Estimates for ideal, clean interfaces

Calculations on a Pm-3m ErMg (110)/Pm-3m SrTiO3 (110) stack with surrogate r2SCAN+rVV10 (remark: this method failed a lab check: work of separation) yield a work of separation of 2.7 J/m².

Calculations on C2/c ZnSiO3(110) on I-42d AgInS2(110) with surrogate r2SCAN+rVV10 yield a work of separation of 0.7 J/m².